Surrogate-model predictions

formula, case, theory, remark, result
4H-SiC, Sc atom occupying a Si lattice site neighboring a Ge atom occupying a C lattice site, ML-predicted HSE06, -, E_bind for neutral pair from neutral constituents (> 0 is attractive) 0.53 eV
m-HfO2, Y atom occupying a Hf lattice site neighboring a S atom occupying an O lattice site, ML-HSE06, shallow levels aren't counted, (3+/+) level relative to the valence band maximum 1.7 eV